# Approximate values from a learned model for known or invented materials (not simulated directly)

With ML-r2SCAN shifted to the HSE06 gap, we obtain for EuAlCrO6 in P42nm a refractive index at 589 nm (across c) of 2.90. Calculations on monoclinic cesium auride oxide in C2/c with ML-DFT (r2SCAN) yield a cohesive energy of 2.42 eV/atom. With ML-r2SCAN+rVV10 shifted to the HSE06 gap, we obtain for K2AgYCl6 in P21/c an onset of direct absorption at 1 per μm of 5.59 eV. With ML-r2SCAN+U and HSE06, we obtain for rhombohedral CuHfF6 in R-3 a strongest infrared line of 494 cm-1. Calculations on orthorhombic NbW2 in Fmmm with ML-DFT (r2SCAN) (remark: probably metallic, and in good metals electrons carry most of the heat) yield a minimum lattice thermal conductivity of 0.90 W/(m K). Calculations on orthorhombic NiTeO4 in Pnc2 with ML-r2SCAN with spin–orbit coupling yield a r2SCAN gap with the coupling of 0.78 eV. Calculations on monoclinic Rb2LaCoO4 in P2_1/m with ML-r2SCAN+U shifted to the HSE06 gap yield a refractive index at 589 nm (along c) of 1.90. With ML-r2SCAN+rVV10, we obtain for rhombohedral ZnTe3O8 in R-3m a widest phonon gap of 21 cm-1. Calculations on orthorhombic PtNi8Sb2 in Immm with ML-DFT (r2SCAN) yield a magnetisation of 0.067 T. With ML-DFT (r2SCAN), we obtain for amorphous nickel-hafnium-aluminum (64 at.% Ni, 26 at.% Hf and 10 at.% Al) (remark: a learned potential made the glass) a mean coordination of 12.0. With ML-DFT (r2SCAN), we obtain for monoclinic SrTi5Nb2Pt3Au10 in Cm a formation energy with spin-orbit coupling of -0.54 eV/atom. With ML-HSEsol, we obtain for rhombohedral Ga4C3 in R-3m a density of 6.00 g/cm³. Calculations on hexagonal Sr2MgUO6 in P6_322 with ML-DFT (r2SCAN) yield a cohesive energy of 6.04 eV/atom. Calculations on BaTiSi3O9 in P-6c2 (at 300 K) with ML-DFT (r2SCAN) yield a lattice thermal conductivity (c) of 4.2 W/(m K). With ML-DFT (r2SCAN), we obtain for monoclinic GeOSe in Cc a hole mass (along c) of 1.01 m_e. With ML-r2SCAN+rVV10, we obtain for BaCa3Se4 in P63/mmc (at 300 K) a frequency below which heat is carried (90%) of 130 cm-1.